Surrogate-model predictions

tetragonal MoO2(100)/cubic TbHg(110) stack; ML-predicted r2SCAN+rVV10; work of separation: 2.66 J/m²
oP10-CrB4(101)/cubic Pd3Sn(100) stack; ML-predicted r2SCAN+rVV10; work of separation: 3.56 J/m²
P42/nmc Nb4O5(201) on I4/mmm Bi2O2Te(101); ML-predicted r2SCAN+rVV10 (remark: this method failed a lab check: work of separation); work of separation: 1.18 J/m²
orthorhombic GeF2(100)/rhombohedral NaNO3(10-14) stack; ML-predicted r2SCAN+rVV10; work of separation: 0.3 J/m²
tetragonal WSi2(101)/CsCl-type PrHg(111) stack; ML-predicted r2SCAN+rVV10; work of separation: 2.49 J/m²
WC-type ZrTe(10-10)/rhombohedral LaSb5O12(10-14) stack; ML-predicted r2SCAN+rVV10 (remark: this method failed a lab check: work of separation); work of separation: 0.29 J/m²
cubic CoSi2(110)/fcc Cu(111) stack; ML-predicted r2SCAN+rVV10; work of separation: 3.3 J/m²
tetragonal TaAs(001)/trigonal GeO2(10-11) stack; ML-predicted r2SCAN+rVV10 (remark: this method failed a lab check: work of separation); work of separation: 3.46 J/m²
Ir(111) on WO3(001); ML-predicted r2SCAN+rVV10 (remark: this method failed a lab check: a work of adhesion's change between two substrates); work of separation: 0.71 J/m²
AgMg(110) on TaN-terminated ε-TaN-structured TaN(0001); ML-predicted r2SCAN+rVV10 (remark: this method has passed no lab check, and failed one on pairs that react); work of separation: 2.32 J/m²
hexagonal Mg(0001)/rhombohedral PrAlO3(01-12) stack; ML-predicted r2SCAN+rVV10 (remark: this method failed a lab check: work of separation); work of separation: 0.99 J/m²
Pm-3n Nb3Au(111) on Fm-3m Cs2SnCl6(111); ML-predicted r2SCAN+rVV10 (remark: this method failed a lab check: work of separation); work of separation: 1.76 J/m²
Tl(0001) on OsO2(110) (rutile structure); ML-predicted r2SCAN+rVV10 (remark: this method has passed no lab check, and failed one on pairs that react); work of separation: 1.37 J/m²
Fm-3m NaF(100) on I4/mcm TlInSe2(110); ML-predicted r2SCAN+rVV10; work of separation: 0.27 J/m²
Pm-3n V3Ge(100) on R-3m PtCoO2(0001); ML-predicted r2SCAN+rVV10; work of separation: 6.12 J/m²
Fm-3m Li3Sb(110) on I-42d ZnSiAs2(110); ML-predicted r2SCAN+rVV10; work of separation: 1.01 J/m²